N-terminated Ta₂N(11−21)/V(110) interface by ML-r2SCAN+rVV10 (remark: this method failed a lab check) => work of separation W_sep 4.6 J/m²
ZrO2-terminated BaZrO₃(001)/Hf(0001) interface by ML-r2SCAN+rVV10 (remark: this method failed a lab check) => work of separation W_sep 1.9 J/m²
Ti-terminated Ti₃AlC₂(0001)/Rh(001) interface by ML-r2SCAN+rVV10 (remark: this method failed a lab check) => work of separation W_sep 6.3 J/m²
Sn-terminated Zr₂SnC(0001)/Rh(001) interface by ML-r2SCAN+rVV10 (remark: this method failed a lab check) => work of separation W_sep 4.3 J/m²
TiC(001)/Sn(100) interface by ML-r2SCAN+rVV10 (remark: this method failed a lab check) => work of separation W_sep 1.3 J/m²
SnO₂(110)/CuZn(110) interface by ML-r2SCAN+rVV10 (remark: this method failed a lab check) => work of separation W_sep 1.5 J/m²
KBr(110)/Ir(111) interface by ML-r2SCAN+rVV10 (remark: this method failed a lab check) => work of separation W_sep 0.6 J/m²
TaN-terminated Ta₂N(−12−11)/Ta(110) interface by ML-r2SCAN+rVV10 (remark: this method failed a lab check) => work of separation W_sep 4.6 J/m²
Ir(001) on C(0001) (graphite structure) by ML-r2SCAN+rVV10 (remark: this method failed a lab check) => work of separation W_sep 0.6 J/m²
SnO₂(100)/Os(0001) interface by ML-r2SCAN+rVV10 (remark: this method failed a lab check) => work of separation W_sep 2.2 J/m²
In(101) on Ti2N(111) (anti-rutile structure) by ML-r2SCAN+rVV10 (remark: this method failed a lab check) => work of separation W_sep 1.8 J/m²
ZnTiO₃(10−14)/Mo(110) interface by ML-r2SCAN+rVV10 (remark: this method failed a lab check) => work of separation W_sep 2.1 J/m²
SrMoO₄(112)/Tl(0001) interface by ML-r2SCAN+rVV10 (remark: this method failed a lab check) => work of separation W_sep 0.4 J/m²
RuB₂(110)/CuAu(101) interface by ML-r2SCAN+rVV10 (remark: this method failed a lab check) => work of separation W_sep 2.9 J/m²
ZnTiO₃(0001)/Pd(001) interface by ML-r2SCAN+rVV10 (remark: this method failed a lab check) => work of separation W_sep 1.3 J/m²
BAs(110)/K(110) interface by ML-r2SCAN+rVV10 (remark: this method failed a lab check) => work of separation W_sep 1.0 J/m²